| compound | theory | remark | ΦBn [eV] |
|---|---|---|---|
| ZrSe2(0001) (P-3m1) covered by Au(110) (Fm-3m) | ML-r²SCAN+rVV10 with HSE06 band edges | this method failed a lab check | 0.15 |
| TaBO4(110) (I41/amd) covered by Cr3C(010) (Pnma) | ML-r²SCAN+rVV10 with HSE06 band edges | this method failed a lab check | 1.05 |
| Ag3PS4(010) (Pmn21) covered by Ti2AlC(0001) (P63/mmc) | ML-r²SCAN+rVV10 with HSE06 band edges | this method failed a lab check | 1.34 |
| Fm-3m ZrN(100) on R3m MoS2(0001) | ML-r²SCAN+rVV10 with HSE06 band edges | this method failed a lab check | 0.40 |